Machine-learning estimates, not calculations

formula, method, remark, result
Ca(001)/IrO₂(110) (rutile type) stack, ML-r²SCAN+rVV10, "this method has passed no lab check, and failed one on pairs that react", work of separation (WoS) 3.9 J/m^2
Zr(101̄0)/ScTaO₄(110), ML-r²SCAN+rVV10, this method failed a lab check: work of separation, work of interfacial separation 2.7 J/m^2
Na(110) on Nb2O5(100) (B-type pentoxide structure), ML-r²SCAN+rVV10, this method failed a lab check: a work of adhesion's change between two substrates, work of separation (WoS) 1.4 J/m^2
PbClF(001)/orthorhombic SrZrO₃(010), ML-r²SCAN+rVV10, -, work of interfacial separation 0.7 J/m^2
P6222 NbGe2(10-10) on Fm-3m Rb2SnCl6(100), ML-r²SCAN+rVV10, this method failed a lab check: work of separation, work of interfacial separation 0.4 J/m^2
CoSi(100)/ZrTe₃(001), ML-r²SCAN+rVV10, -, work of interfacial separation 1.1 J/m^2
Fm-3m TiN(100) on Pn-3m Ag2O(100), ML-r²SCAN+rVV10, this method failed a lab check: work of separation, work of interfacial separation 2.6 J/m^2
LaMg₂(111)/Mo₃Ga(111), ML-r²SCAN+rVV10, -, work of interfacial separation 3 J/m^2
Ni₃Se₂(101̄1)/HgPo(110), ML-r²SCAN+rVV10, -, work of interfacial separation 1 J/m^2
Ta₃Al₂C(100)/HoN(100), ML-r²SCAN+rVV10, this method failed a lab check: work of separation, work of interfacial separation 2.9 J/m^2
Na₂PtO₂(001)/cubic ZrO₂(110), ML-r²SCAN+rVV10, -, work of interfacial separation 1.1 J/m^2
InSb(100)/YPtSb(100), ML-r²SCAN+rVV10, -, work of interfacial separation 1.4 J/m^2
TiSi₂(021) [Cmcm]/CuAu₃(110), ML-r²SCAN+rVV10, -, work of interfacial separation 2.6 J/m^2
MgCl₂(0001)/PdF₄(100), ML-r²SCAN+rVV10, -, work of interfacial separation 0.3 J/m^2
V₂MoO₈(010)/AlNbO₄(001), ML-r²SCAN+rVV10, -, work of interfacial separation 1.6 J/m^2
Nb₂AlC(101̄0)/TiW(100) [bcc (100)], ML-r²SCAN+rVV10, -, work of interfacial separation 2.7 J/m^2
Ni₃Si(100)/Nb₄N₅(001), ML-r²SCAN+rVV10, -, work of interfacial separation 3.2 J/m^2
Ru(0001) on BeAl2O4(101) (olivine structure), ML-r²SCAN+rVV10, this method failed a lab check: a work of adhesion's change between two substrates, work of separation (WoS) 1.5 J/m^2
V₆Si₅(011)/PtGe(101), ML-r²SCAN+rVV10, -, work of interfacial separation 3.2 J/m^2
Ta(110)/Tc(101̄0), ML-r²SCAN+rVV10, -, work of interfacial separation 5.6 J/m^2
Pnnm Zr2Se(110) on F-43m BeSe(110), ML-r²SCAN+rVV10, this method failed a lab check: work of separation, work of interfacial separation 1.4 J/m^2
Nb₂GaC(0001)/ScPt₃(111), ML-r²SCAN+rVV10, -, work of interfacial separation 4.7 J/m^2
WB₂(0001)/Rh(110), ML-r²SCAN+rVV10, -, work of interfacial separation 5.9 J/m^2
PdCu₃(100)/hexagonal NbN(101̄1), ML-r²SCAN+rVV10, -, work of interfacial separation 3.5 J/m^2
Ga₂Te₅(121)/Th₂N₂Te(103), ML-r²SCAN+rVV10, -, work of interfacial separation 0.8 J/m^2
ZrIr₃(100)/KYS₂(101̄4), ML-r²SCAN+rVV10, this method failed a lab check: work of separation, work of interfacial separation 1.7 J/m^2
Cu(111)/TaB(111), ML-r²SCAN+rVV10, -, work of interfacial separation 3.7 J/m^2
I-43d Cu15Si4(100) on P3221 CaIr2P2(10-10), ML-r²SCAN+rVV10, this method failed a lab check: work of separation, work of interfacial separation 2.1 J/m^2
monoclinic HfO₂(111̄)/CuGaO₂(011̄2), ML-r²SCAN+rVV10, -, work of interfacial separation 1.5 J/m^2
SrIn₂P₂(0001)/cubic GeTe(111), ML-r²SCAN+rVV10, -, work of interfacial separation 1 J/m^2
Pt₂Ge(101̄1)/Zr₂Si(001), ML-r²SCAN+rVV10, -, work of interfacial separation 4.7 J/m^2
R3c BiAlO3(11-20) on Fm-3m CaF2(110), ML-r²SCAN+rVV10, -, work of interfacial separation 1.2 J/m^2